Surrogate-model predictions

Crystal  Case  Functional  Result
diamond  Be on C's site next to Be on C's site  surrogate HSE06  binding energy evaluated at mid-gap 0.98 eV
wurtzite ZnO  nearest-neighbor pair of a F atom at an interstitial site and a Co interstitial  ML-HSE06  binding energy for all-neutral constituents 2.71 eV
SiGe, ordered as zinc blende (the real alloy is random)  nearest-neighbour configuration of the W-on-Si substitution and a single Cr interstitial  estimated HSE06  equilibrium binding energy at the conduction band's bottom 0.95 eV
hafnon (HfSiO4)  Hf vacancy with As substituting for Si as its nearest neighbour  ML-HSE06  defect-pair binding energy for As_Si(-1) + v_Hf(-4) → As_Si–v_Hf(-5) -0.59 eV